Machine-learning estimates, not calculations

According to estimated r²SCAN+rVV10, CrB (111) on a CoSn (10-10) substrate has a W_sep of 3.19 J/m2. According to estimated r²SCAN+rVV10, TiRu (100) on a La₂O₂S (0001) substrate (remark: this method failed a lab check: work of separation) has a W_sep of 1.89 J/m2. According to estimated r²SCAN+rVV10, SrZn₂P₂ (10-11) on a NaCl (100) substrate has a W_sep of 0.46 J/m2. At the estimated r²SCAN+rVV10 level, the Ni₂Si (210)/Co (0001) interface (remark: this method has passed no lab check, and failed one on pairs that react) shows a W_sep of 4.42 J/m2. At the estimated r²SCAN+rVV10 level, the Y₂Si₂O₇ (111)/Re (0001) interface (remark: this method failed a lab check: a work of adhesion's change between two substrates) shows a W_sep of 1.01 J/m2. According to estimated r²SCAN+rVV10, P6/mmm TaB2(10-11) on P-421m BaTe3(100) (remark: this method failed a lab check: work of separation) has a W_sep of 1.38 J/m2. According to estimated r²SCAN+rVV10, ZnAl₂Se₄ (100) on a KF (100) substrate has a W_sep of 0.17 J/m2. According to estimated r²SCAN+rVV10, ScVO₄ (101) on a BaZrO₃ (100) substrate has a W_sep of 1.32 J/m2. According to estimated r²SCAN+rVV10, monoclinic MoO₂ (100) on a GaPO₄ (0001) substrate (remark: this method failed a lab check: work of separation) has a W_sep of 2.05 J/m2. At the estimated r²SCAN+rVV10 level, PdTe (10-11) on a tetragonal YSi₂ (001) substrate shows a W_sep of 1.92 J/m2. According to estimated r²SCAN+rVV10, Bi₂O₂Te (112) on a BaTiSi₃O₉ (0001) substrate has a W_sep of 0.97 J/m2. According to estimated r²SCAN+rVV10, tetragonal YSi₂ (001) on a Fe₄N (111) substrate has a W_sep of 3.66 J/m2. According to estimated r²SCAN+rVV10, Cu₂HgSiTe₄ (110) on a BaSnO₃ (110) substrate has a W_sep of 0.84 J/m2. At the estimated r²SCAN+rVV10 level, RuO₂ (101) on a ThRh₃ (110) substrate shows a W_sep of 3.28 J/m2. At the estimated r²SCAN+rVV10 level, La₄Ti₃O₁₂ (0001) on a SrMg₂Sb₂ (0001) substrate shows a W_sep of 0.94 J/m2. At the estimated r²SCAN+rVV10 level, Ti₂GaC (0001) on a BaCu₂Se₂ (100) substrate (remark: this method failed a lab check: work of separation) shows a W_sep of 3.37 J/m2. According to estimated r²SCAN+rVV10, CeO₂ (110) on a RbSmO₂ (10-14) substrate has a W_sep of 1.22 J/m2. According to estimated r²SCAN+rVV10, ThNi₂ (10-11) on a V₃S (101) substrate has a W_sep of 3.21 J/m2. According to estimated r²SCAN+rVV10, PdHg (101) on a TaNi₂ (001) substrate has a W_sep of 3.18 J/m2. According to estimated r²SCAN+rVV10, LaZn (100) on an In (110) substrate has a W_sep of 1.91 J/m2. According to estimated r²SCAN+rVV10, IrSi (010) on a Nb (111) substrate has a W_sep of 4.59 J/m2. According to estimated r²SCAN+rVV10, Ga₂Se₃ (010) on a NaTmS₂ (10-14) substrate has a W_sep of 0.62 J/m2. At the estimated r²SCAN+rVV10 level, Pnnm CrB4(001) on P63/mmc Co(10-10) shows a W_sep of 4.41 J/m2. According to estimated r²SCAN+rVV10, P63/mmc Nb2GaC(0001) on P-421m AgYTe2(101) (remark: this method failed a lab check: work of separation) has a W_sep of 2.18 J/m2.